Machine-learning estimates, not calculations

According to ML-HSE06, a pair made of a strontium atom occupying a hafnium lattice site and a boron atom occupying a hafnium lattice site (SrHf–BHf) in polar orthorhombic hafnium dioxide (Pca21, no. 29) (remark: shallow levels aren't counted) has a charge-state transition level (0/−) referenced to the VBM of 1 eV.
At the ML-estimated HSE06 level, C on Zr's site next to Ti on Zr's site in HfZrO4 (Pc) (an ordered alloy) (remark: shallow levels aren't counted) shows a charge-state transition level (3+/2+) referenced to the VBM of 0.59 eV.
At the estimated HSE06 level, a pair made of a strontium atom occupying a germanium lattice site and an indium atom occupying a germanium lattice site (SrGe–InGe) in rutile germanium oxide (P42/mnm, no. 136) (remark: shallow levels aren't counted) shows a charge-state transition level (2−/3−) referenced to the VBM of 1.99 eV.
According to ML-predicted HSE06, S on O's site next to Si on O's site in monoclinic ZrO2 (P21/c) (remark: shallow levels aren't counted) has a charge-state transition level (6+/4+) referenced to the VBM of 2.42 eV.
At the ML-predicted HSE06 level, a pair made of a silicon vacancy defect and a niobium atom occupying a silicon lattice site (VSi–NbSi) in sinoite (disilicon dinitride oxide) (remark: shallow levels aren't counted) shows a charge-state transition level (2−/3−) referenced to the VBM of 3.93 eV.
At the surrogate HSE06 level, a pair made of a silicon-on-carbon antisite defect and a palladium atom occupying a carbon lattice site (SiC–PdC) in 4H-carborundum (remark: shallow levels aren't counted) shows a charge-state transition level (2+/+) referenced to the VBM of 0.77 eV.
At the ML-estimated HSE06 level, Ge on Al's site next to Ge on Al's site in θ-Al2O3 (C2/m) (remark: shallow levels aren't counted) shows a charge-state transition level (2+/0) referenced to the VBM of 4.58 eV.
According to estimated HSE06, a pair made of a silicon atom occupying an indium lattice site and a silver atom occupying an indium lattice site (SiIn–AgIn) in bixbyite indium sesquioxide (remark: shallow levels aren't counted) has a charge-state transition level (+/0) referenced to the VBM of 0.97 eV.
At the ML-estimated HSE06 level, a pair made of vanadium in an interstitial position and a gallium vacancy defect in ZB gallium(III) arsenide (remark: shallow levels aren't counted) shows a charge-state transition level (+/0) referenced to the VBM of 0.15 eV.
According to ML-estimated HSE06, a pair made of interstitial nitrogen and an antimony atom occupying an aluminum lattice site (N_i–Sb_Al) in 2H-aluminium nitride (remark: shallow levels aren't counted) has a charge-state transition level (3+/2+) referenced to the VBM of 0.55 eV.
At the estimated HSE06 level, interstitial Cl next to interstitial Mn in anatase TiO2 (I41/amd) (remark: shallow levels aren't counted) shows a charge-state transition level (6+/5+) referenced to the VBM of 1.1 eV.
At the estimated HSE06 level, a pair made of oxygen in an interstitial position and chromium in an interstitial position (O_i–Cr_i) in elemental silicon-I (remark: shallow levels aren't counted) shows a charge-state transition level (+/0) referenced to the VBM of 1.13 eV.
At the ML-predicted HSE06 level, a pair made of a tin atom occupying a lanthanum lattice site and an aluminum atom occupying a lanthanum lattice site (SnLa–AlLa) in hexagonal lanthanum(III) oxide (P-3m1, no. 164) (remark: shallow levels aren't counted) shows a charge-state transition level (+/−) referenced to the VBM of 3.62 eV.
According to ML-predicted HSE06, a pair made of interstitial gallium and interstitial gallium (Ga_i–Ga_i) in hexagonal gallium(III) nitride (remark: shallow levels aren't counted) has a charge-state transition level (+/0) referenced to the VBM of 2.83 eV.
According to ML-predicted HSE06, a pair made of copper in an interstitial position and a nitrogen substitutional (Cu_i–N_C) in diamond (carbon) (remark: shallow levels aren't counted) has a charge-state transition level (0/−) referenced to the VBM of 5.1 eV.
At the ML-predicted HSE06 level, Br on O's site next to Ga on O's site in MgO (Fm-3m) (remark: shallow levels aren't counted) shows a charge-state transition level (+/0) referenced to the VBM of 3.47 eV.
At the ML-estimated HSE06 level, a pair made of nickel in an interstitial position and carbon in an interstitial position (Ni_i–C_i) in HfSiO4 (hafnium orthosilicate) (I41/amd, no. 141) (remark: shallow levels aren't counted) shows a charge-state transition level (5+/4+) referenced to the VBM of 1.7 eV.